# Learned estimates of DFT results for materials that may not exist (not first-principles results)

Q: What does ML-DFT-r2SCAN give for NbYSr$_{2}$O$_{6}$ [Fm$\bar{3}$m]?
A: The hole mass is 2.1 m_e.